Surrogate-model predictions

surrogate r²SCAN+rVV10 predicts that the V₃Ge(100) (Pm-3n)/PtTe(0001) (R-3m) interface has a work of separation of 2.12 J/m².

surrogate r²SCAN+rVV10 gives Fd-3m Ti2C(111) on P42/nmc HfO2(101) (remark: this method failed a lab check: work of separation) a work of separation of 3.41 J/m².

surrogate r²SCAN+rVV10 gives the Ti₂N(210) (P4₂/mnm)/NaAlF₄(010) (Cmcm) interface (remark: this method failed a lab check: work of separation) a work of separation of 0.32 J/m².

surrogate r²SCAN+rVV10 predicts that the MoO₂(010) (P2₁/c)/ScB₂(0001) (P6/mmm) interface has a work of separation of 4.11 J/m².

surrogate r²SCAN+rVV10 gives the CuAl₂(110) (I4/mcm)/CaO(100) (Fm-3m) interface (remark: this method failed a lab check: work of separation) a work of separation of 1.26 J/m².

surrogate r²SCAN+rVV10 predicts that the ZnP₂(001) (P4₃2₁2)/Si₂CN₄(100) (Aea2) interface has a work of separation of 0.91 J/m².

surrogate r²SCAN+rVV10 predicts that the ZrW₂(111) (Fd-3m)/TiH₂(101) (I4/mmm) interface has a work of separation of 4.39 J/m².

surrogate r²SCAN+rVV10 predicts that the Fe₂B(101) (I4/mcm)/FeSn(20-21) (P6/mmm) interface has a work of separation of 3.01 J/m².

surrogate r²SCAN+rVV10 predicts that TiAl(101) on PbWO4(001) (scheelite structure) (remark: this method failed a lab check: a work of adhesion's change between two substrates) has a work of separation of 1.77 J/m².

surrogate r²SCAN+rVV10 predicts that the NbAs(001) (I4₁md)/Cu₂GeTe₃(010) (Imm2) interface has a work of separation of 2.52 J/m².

surrogate r²SCAN+rVV10 predicts that the TiGe₂(010) (Fddd)/InS(010) (Pnnm) interface (remark: this method failed a lab check: work of separation) has a work of separation of 1.41 J/m².

surrogate r²SCAN+rVV10 gives the ZrB₁₂(100) (Fm-3m)/YRh₂(100) (Fd-3m) interface a work of separation of 4.19 J/m².

surrogate r²SCAN+rVV10 gives the Sn(101) (I4₁/amd)/CuTe(001) (Pmmn) interface a work of separation of 0.44 J/m².

surrogate r²SCAN+rVV10 gives Fm-3m ZrN(100) on Fm-3m NiSi2(111) a work of separation of 2.17 J/m².

surrogate r²SCAN+rVV10 predicts that the Pa(101) (I4/mmm)/Zr₂Si(211) (I4/mcm) interface has a work of separation of 3.46 J/m².

surrogate r²SCAN+rVV10 predicts that the SrHg(111) (Pm-3m)/La₂Pd₂O₅(110) (P4₂/m) interface (remark: this method failed a lab check: work of separation) has a work of separation of 1.8 J/m².